Rough figures, taken from calculations and perturbed at random

{"compound": "wurtzite BeO", "space_group": "P6_3mc", "system": "lithium-boron pair (Li_Be–B_Be)", "method": "approximate HSE06 hybrid DFT", "remark": "B_Be–Li_Be(-6) can rearrange into a lower defect; some electrons of B_Be–Li_Be(-6) may be the host's own; B_Be–Li_Be(-6) may not be converged; B_Be(-4) can rearrange into a lower defect; B_Be(-4) may not be converged", "pairing energy (> 0 is attractive) for B_Be (q = -4) + Li_Be (q = -1) + e⁻ ⇌ (B_Be–Li_Be) (q = -6) [eV]": -2.27}
{"compound": "4H-SiC", "system": "complex formed by interstitial fluorine and a vanadium atom occupying a silicon lattice site", "method": "approximate HSE06 hybrid DFT", "pairing energy (> 0 is attractive) for Fermi energy at mid-gap [eV]": 1.05}